* monoclinic MnLaSrNO$_{6}$ (space group Pc, #7): ML-r²SCAN+U splitting between the top valence band and the next same-spin band 0.01 eV
* cubic EuSr$_{2}$SbO$_{6}$ (space group Fm$\bar{3}$m, #225): ML-DFT-r2SCAN splitting between the top valence band and the next same-spin band 0.01 eV
* SrVN3O10 (space group P-1): ML-DFT-r2SCAN splitting between the top valence band and the next same-spin band 0.07 eV
* Rb2MoSe4 (space group Pnma, orthorhombic): ML-r²SCAN+rVV10 splitting between the top valence band and the next same-spin band 0.00 eV
* NaCu2F5 (space group Cmcm): ML-DFT-r2SCAN splitting between the top valence band and the next same-spin band 0.01 eV
* orthorhombic Co$_{2}$NiPbF$_{8}$ (space group Cmmm, #65): ML-r²SCAN+U splitting between the top valence band and the next same-spin band 0.06 eV
* tetragonal Cu$_{2}$LuGdO$_{2}$Te$_{2}$ (space group P4mm, #99): ML-DFT-r2SCAN splitting between the top valence band and the next same-spin band 0.01 eV
* monoclinic MnSrP$_{2}$O$_{8}$ (space group C2/m, #12): ML-r²SCAN+U splitting between the top valence band and the next same-spin band 0.12 eV
* monoclinic Na$_{3}$FeCO$_{7}$V (space group P2$_{1}$/m, #11): ML-r²SCAN+U splitting between the top valence band and the next same-spin band 0.00 eV
* triclinic Co$_{2}$Br$_{3}$FeP$_{6}$O$_{24}$ (space group P1, #1): ML-r²SCAN+U splitting between the top valence band and the next same-spin band 0.06 eV
* monoclinic OsY$_{2}$KS$_{6}$ (space group P2$_{1}$, #4): ML-DFT-r2SCAN splitting between the top valence band and the next same-spin band 0.03 eV
* Mn2PtO5 (space group P2/c): ML-r²SCAN+U splitting between the top valence band and the next same-spin band 0.06 eV
* monoclinic Pu$_{2}$Li$_{2}$RbCsTe$_{6}$ (space group Cc, #9): ML-r²SCAN+rVV10 splitting between the top valence band and the next same-spin band 0.03 eV
* C4H8O8Mn (space group Aea2): ML-r²SCAN+U+rVV10 splitting between the top valence band and the next same-spin band 0.02 eV
* orthorhombic In$_{2}$FeMnO$_{6}$ (space group Pnma, #62): ML-r²SCAN+U splitting between the top valence band and the next same-spin band 0.05 eV
* FeIr3F15 (space group R-3c): ML-r²SCAN+U splitting between the top valence band and the next same-spin band 0.00 eV
* cubic CuMg$_{6}$O$_{8}$ (space group Fm$\bar{3}$m, #225): ML-r²SCAN+U splitting between the top valence band and the next same-spin band 0.03 eV
* monoclinic NiNb$_{6}$Ca$_{2}$O$_{18}$ (space group Cm, #8): ML-r²SCAN+U splitting between the top valence band and the next same-spin band 0.12 eV
* monoclinic OsSr$_{2}$HgO$_{6}$ (space group P2$_{1}$/c, #14): ML-DFT-r2SCAN splitting between the top valence band and the next same-spin band 0.00 eV
* monoclinic HfUNa$_{2}$N$_{4}$ (space group P2/m, #10): ML-DFT-r2SCAN splitting between the top valence band and the next same-spin band 0.33 eV
* monoclinic UTl$_{2}$Cl$_{6}$ (space group P2$_{1}$/c, #14): ML-r²SCAN+rVV10 splitting between the top valence band and the next same-spin band 0.00 eV
* monoclinic Si$_{10}$H$_{6}$Br$_{2}$Cl$_{4}$CuSe$_{2}$ (space group C2/c, #15): ML-r²SCAN+rVV10 splitting between the top valence band and the next same-spin band 0.01 eV
* monoclinic CoCuTeO$_{6}$ (space group C2, #5): ML-r²SCAN+U splitting between the top valence band and the next same-spin band 0.10 eV
* CrInB4O10 (space group Cmcm): ML-DFT-r2SCAN splitting between the top valence band and the next same-spin band 0.00 eV
* tetragonal Ni$_{2}$Sm$_{2}$Ba$_{4}$O$_{9}$ (space group P$\bar{4}$n2, #118): ML-DFT-r2SCAN splitting between the top valence band and the next same-spin band 0.00 eV
* Fe(H2AsO2)3 (space group R-3): ML-r²SCAN+rVV10 splitting between the top valence band and the next same-spin band 0.02 eV
* monoclinic Pb$_{3}$MnPu$_{2}$Cl$_{18}$ (space group P2$_{1}$/c, #14): ML-r²SCAN+U+rVV10 splitting between the top valence band and the next same-spin band 0.03 eV
* MnSiO3 (space group P-1): ML-r²SCAN+U splitting between the top valence band and the next same-spin band 0.03 eV
* CaNi9O10 (space group P4/mmm): ML-r²SCAN+U splitting between the top valence band and the next same-spin band 0.01 eV
* monoclinic Hg$_{3}$Co$_{2}$H$_{10}$ (space group C2/m, #12): ML-DFT-r2SCAN splitting between the top valence band and the next same-spin band 0.16 eV
* triclinic Cd$_{20}$H$_{18}$Fe$_{3}$N$_{4}$O$_{18}$ (space group P$\bar{1}$, #2): ML-r²SCAN+rVV10 splitting between the top valence band and the next same-spin band 0.05 eV
* monoclinic VSrF$_{5}$ (space group C2/c, #15): ML-r²SCAN+U splitting between the top valence band and the next same-spin band 0.05 eV